Estimates for ideal, clean interfaces

Formula, Theory, Remark, Work of separation (WoS) [J/m^2]
cubic HfC(100) on top of trigonal GeO2(10-11), ML-estimated r2SCAN+rVV10, this method failed a lab check: work of separation, 1.67
orthorhombic Ni2Ge(100) on top of cubic Ir3Ge7(110), ML-estimated r2SCAN+rVV10, -, 2.34